Estimated by a model fitted to DFT

We ran ML-predicted HSE06 on interstitially diffusing S [0] in La2O3 (hexagonal) and found that its diffusion barrier is 0.95 eV.
When the Fe_Si-P_C complex in 4H-SiC is calculated with ML-estimated HSE06 (remark: shallow levels aren't counted), the thermodynamic 0/-1 level above the valence band is 2.5 eV.
When substitutional carbon on the nitrogen sublattice next to substitutional yttrium on the gallium sublattice in wurtzite GaN (P63mc) is calculated with ML-estimated HSE06, the binding energy of the complex formed via C_N(-1) + Y_Ga(0) → C_N–Y_Ga(-1) is -0.43 eV.
We ran ML-estimated HSE06 on the nearest-neighbour pair of substitutional I on the O site and one Ge atom in place of a host Mg atom in B1 MgO and found that its fixed-charge binding energy (q = +1) is 0.76 eV.
We ran surrogate HSE06 on Pd in place of one C atom paired with Si substituting for C in C (Fd-3m) and found that its Fermi-level-dependent binding energy at the valence band's top is 0.31 eV.
When Zr on Si's site next to interstitial H in β-Si3N4 is calculated with ML-HSE06, the binding energy (positive if they attract) (Zr_Si(0) + H_i(-1) → Zr_Si–H_i(-1)) is 0.93 eV.
We ran estimated HSE06 on interstitial Cr beside an extra, interstitial C atom in 2H-MoS2 and found that its binding energy associated with C_i(+1) + Cr_i(+1) → C_i–Cr_i(+2) is 0.96 eV.
When the V_Zn defect in the first coordination shell of the Y_Zn substitutional defect in zinc-blende ZnS is calculated with ML-HSE06, the pair binding energy at total charge -1 is 1.19 eV.
We ran estimated HSE06 on Ca occupying one Si site with a single F atom replacing O as its nearest neighbour in quartz (SiO2) (P3221) (remark: shallow levels aren't counted) and found that its ε(-1/-3) above the valence band maximum is 7.48 eV.
When Br on Ge's site next to a vacancy of Ge in diamond-cubic Ge (Fd-3m) is calculated with ML-HSE06, the neutral-state association energy is 3.49 eV.
When Ag on In's site next to interstitial Mn in zinc-blende InP (F-43m) is calculated with ML-HSE06, the binding energy (positive if they attract) (Ag_In(-1) + Mn_i(+2) → Ag_In–Mn_i(+1)) is 1.35 eV.
When vanadium migration by the interstitial mechanism in Y2O3 (Ia-3) (bixbyite, charge +5) is calculated with ML-estimated DFT-HSE06, the migration barrier is 1.85 eV.
When the C_N-P_Al pair in wurtzite AlN (P63mc) is calculated with estimated HSE06, the binding energy (positive if they attract) (between neutral defects) is 3.68 eV.
When the Zr-on-B substitution in the first coordination shell of Cu substituting for B in h-BN is calculated with ML-estimated HSE06, the binding energy (positive if they attract) (Fermi level at the conduction band's bottom) is -0.15 eV.
When a complex of a Na_Cu substitution and a nickel atom at an interstitial site in cuprite Cu2O is calculated with ML-HSE06, the energy released by the reaction Na_Cu(0) + Ni_i(0) → Na_Cu–Ni_i(0) is 0.2 eV.
When the first-neighbour pair formed by Fe substituting for Zr and La occupying one Zr site in monoclinic ZrO2 (P21/c) is calculated with estimated HSE06 (remark: shallow levels aren't counted), the transition level above valence band (0/-1) is 1.08 eV.
We ran ML-predicted HSE06 on the complex formed by a vanadium interstitial defect and a F atom occupying an O lattice site in ZrSiO4 (I4_1/amd, no. 141) and found that its binding energy for EF = Ev + Eg/2 (isolated defects minus complex) is -0.54 eV.
We ran estimated HSE06 on the As vacancy beside As replacing a Ga atom in zinc-blende GaAs and found that its energy gain upon As_Ga(0) + v_As(-1) → As_Ga–v_As(-1) is 1.39 eV.
We ran estimated HSE06 on a complex of lanthanum substituting for hafnium and phosphorus substituting for zirconium in HfZrO4 (Pc) (an ordered alloy) and found that its binding energy (positive if they attract) (between neutral defects) is 4.66 eV.
When Be on W's site next to C on W's site in bulk 2H-WSe2 is calculated with ML-HSE06, the binding energy (positive if they attract) (Fermi level at the valence band's top) is 0.7 eV.
We ran ML-HSE06 on a nearest-neighbor pair of a Hf interstitial and a Ga_Si substitution in HfSiO4 (I41/amd) (remark: shallow levels aren't counted) and found that its transition level below conduction band (-1/-2) is 0.55 eV.
When a single Cu interstitial directly beside Si occupying one Ti site in rutile TiO2 is calculated with ML-estimated HSE06, the fixed-charge binding energy for Si_Ti(0) + Cu_i(+2) → Si_Ti–Cu_i(+2) is 0.38 eV.
When the Ga interstitial and Mg occupying one Ga site on neighbouring sites in beta-Ga2O3 is calculated with ML-estimated HSE06, the binding energy of the neutral pair is 4.17 eV.
When F on O's site next to Ta on Al's site in α-Al2O3 is calculated with estimated HSE06 (remark: shallow levels aren't counted), the thermodynamic charge transition level (-2/-3) from the valence band is 7.35 eV.
When N occupying one O site adjacent to the Fe interstitial in m-HfO2 is calculated with estimated HSE06 (remark: shallow levels aren't counted), the transition level for 0/-1 relative to the VBM is 3.98 eV.
When substitutional Sb on the Zn sublattice next to Zr on the Zn site in wurtzite ZnO is calculated with ML-estimated HSE06, the pair binding energy at total charge +1 is -0.05 eV.
When the Bi_Ge-Co_i complex in zinc-blende SiGe (an ordered alloy) is calculated with ML-predicted HSE06, the energy lowering upon pairing, Bi_Ge(+1) + Co_i(0) + e⁻ → Bi_Ge–Co_i(0) is 0.19 eV.
We ran ML-estimated HSE06 on the interstitial In atom in the +1 charge state in LiTaO3 (rhombohedral) and found that its activation energy for migration is 1.27 eV.
When W_Sc + V_Sc complex carrying total charge 0 in Sc2O3 (Ia-3) (bixbyite) is calculated with ML-estimated r2SCAN, the activation energy for migration is 3.27 eV.
When a single Zr atom replacing B adjacent to substitutional Si on the B site in zinc-blende BAs is calculated with estimated HSE06, the energy gain upon Si_B(+1) + Zr_B(+1) + e⁻ → Si_B–Zr_B(+1) is -0.24 eV.
When migration of interstitial F in Ag (Fm-3m) (fcc) is calculated with estimated r2SCAN, the migration barrier is 0.33 eV.
When the 1NN complex of the K_i defect with the C interstitial in bixbyite In2O3 is calculated with estimated HSE06 (remark: shallow levels aren't counted), the ε(+5/+3) − E_V is 1.38 eV.